ScYbGe (space group #139)
functional: ML-r2SCAN meta-GGA
volume-normalised absorption cross-section of a small spherical particle in water over 700–1350 nm: 4.79 μm²/μm³